Machine-learning estimates, not calculations

| Compound | Theory | Remark | Work of separation W_sep [J/m²] |
|---|---|---|---|
| Sc(0001) on Ta-ended TaB2(0001) (aluminium diboride structure) | ML-predicted r2SCAN+rVV10 | this method has passed no lab check, and failed one on pairs that react | 3.7 |
| Fe2P-type Pd2Si(11-21) on hexagonal Sr(10-10) | ML-predicted r2SCAN+rVV10 | - | 2.13 |
| I-42m Cu2ZnSiTe4(001) on I4/m Ba2CaWO6(110) | ML-predicted r2SCAN+rVV10 | - | 1.03 |
| Pm-3m PrB6(111) on P6/mmm LaCu2(0001) | ML-predicted r2SCAN+rVV10 | - | 2.26 |
| F-43m GaSb(110) on I4/mmm Ba2ZrO4(110) | ML-predicted r2SCAN+rVV10 | - | 0.62 |
| hexagonal YSi2(10-10) on cubic ScSb(100) | ML-predicted r2SCAN+rVV10 | - | 1.15 |
| CsCl-type ErMg(100) on tetragonal WSi2(110) | ML-predicted r2SCAN+rVV10 | - | 3.29 |
| K(110)/rock salt-type VC(001) stack | ML-predicted r2SCAN+rVV10 | this method has passed no lab check, and failed one on pairs that react | 0.84 |